Calculated results with some random noise added

monoclinic HfO2, nearest-neighbor pair of N substituting for O and La substituting for Hf
functional: approximate HSE06
remark: La_Hf–N_O(0) has rearranged away from the named sites; the host may rearrange around La_Hf–N_O(0)
neutral-state association energy: 1.93 eV